Estimates from a network trained on simulations for possibly hypothetical materials (not simulated directly).

1. Ni6IrAu (P-6m2): ML-DFT (r2SCAN) incompressibility 216 GPa
2. rhombohedral ZrMoC2 (R-3m), (01-12) surface: ML-DFT (r2SCAN) surface energy 1.91 J m-2
3. tetragonal Cs2K3InBi2 (I41cd): ML-DFT (r2SCAN) formation enthalpy -0.47 eV/atom
4. interface between Rh(001) and ThO2(111): ML-r2SCAN+rVV10 with HSE06 band edges Schottky barrier height for electrons 2.83 eV
5. MgO(100) with a SrGa4(112) overlayer, coincidence cell 2: ML-r2SCAN+rVV10 with HSE06 band edges (remark: this method failed a lab check) Schottky barrier height for electrons 3.10 eV
6. orthorhombic BaMn4Te3 (C222), (110) surface, from the bulk band edges: ML-r2SCAN+rVV10 ionization energy 3.98 eV
7. triclinic CeSn4O10 (P-1): ML-DFT (r2SCAN) direction-averaged phonon thermal conductivity of the isotopically pure crystal at 300 K from the Boltzmann transport equation with r2SCAN 12.4 W/m·K
8. tetragonal PrLuO2I2 (P4mm): ML-r2SCAN and HSE06 high-frequency dielectric constant 4.42
9. monoclinic OsO4 (C2/c), (110) surface: ML-DFT (r2SCAN) surface energy 0.08 J m-2
10. Rb3NaAg2Sb2 (Pm), (11-2) surface, from the bulk band edges: ML-hybrid DFT (HSE06) ionization energy 3.38 eV
11. monolayer PtTe2 on RuAl(110): ML-r2SCAN+rVV10 with HSE06 band edges (remark: this method failed a lab check) Schottky barrier height for electrons 0.96 eV
12. hexagonal ZnS (P63mc), interstitial hydrogen atom (H_i): an ML model of the study of a defect (r2SCAN, against HSE06's band edges) (remark: further charges may be stable) formation energy of the defect with the Fermi level at mid-gap, under growth conditions that favour it 2.19 eV